# Surrogate-model predictions for possibly hypothetical materials (not first-principles results)

When Al$_2$Au$_{10}$Sn$_3$Te$_5$ (R-3m, No. 166) is calculated with ML-DFT (r2SCAN), the energy of formation including the spin-orbit interaction is -0.14 eV per atom.

We ran ML-DFT (r2SCAN) on AcBr$_2$NaO (P4/nmm, No. 129) and found that its energy of formation including the spin-orbit interaction is -2.65 eV per atom.

We ran ML-DFT (r2SCAN) on Hf3Ga3As4 (R3) and found that its energy of formation including the spin-orbit interaction is -0.61 eV per atom.

We ran ML-r2SCAN+U on F$_6$IrNb (Fm-3m, No. 225) and found that its energy of formation including the spin-orbit interaction is -2.52 eV per atom.

We ran ML-DFT (r2SCAN) on Cu$_3$Mg$_4$Ni (Pmm2, No. 25) and found that its energy of formation including the spin-orbit interaction is -0.06 eV per atom.

We ran ML-DFT (r2SCAN) on Al$_{20}$Ge$_3$Hf$_6$Ru$_8$Y$_6$ (P-43n, No. 218) and found that its energy of formation including the spin-orbit interaction is -0.69 eV per atom.

We ran ML-DFT (r2SCAN) on InPd$_3$Si$_4$Sr$_2$ (P-4m2, No. 115) and found that its energy of formation including the spin-orbit interaction is -0.62 eV per atom.

We ran ML-DFT (r2SCAN) on Au$_8$Mg$_2$Pd (C2/m, No. 12) and found that its energy of formation including the spin-orbit interaction is -0.31 eV per atom.

We ran ML-r2SCAN+rVV10 on AlSr$_2$Te$_5$Y (Cmc2$_1$, No. 36) and found that its energy of formation including the spin-orbit interaction is -1.53 eV per atom.

We ran ML-DFT (r2SCAN) on AuRu$_2$Y$_4$ (R-3m, No. 166) and found that its energy of formation including the spin-orbit interaction is -0.47 eV per atom.

We ran ML-DFT (r2SCAN) on MnFe2PdPt8Au (Cmmm) and found that its energy of formation including the spin-orbit interaction is -0.25 eV per atom.

We ran ML-DFT (r2SCAN) on Co$_4$NiRh (I422, No. 97) and found that its energy of formation including the spin-orbit interaction is 0.01 eV per atom.

When Na2TiH2F8 (C2/m) is calculated with ML-DFT (r2SCAN), the energy of formation including the spin-orbit interaction is -2.92 eV per atom.

We ran ML-r2SCAN+U+rVV10 on Br$_{12}$Cl$_3$MgMn$_2$Na$_6$ (P4/mmm, No. 123) and found that its energy of formation including the spin-orbit interaction is -1.43 eV per atom.

When Au$_5$In$_2$PdSi$_2$Zn$_2$ (C2/c, No. 15) is calculated with ML-DFT (r2SCAN), the energy of formation including the spin-orbit interaction is -0.18 eV per atom.

We ran ML-DFT (r2SCAN) on SrRhGe4 (Cmcm) and found that its energy of formation including the spin-orbit interaction is -0.36 eV per atom.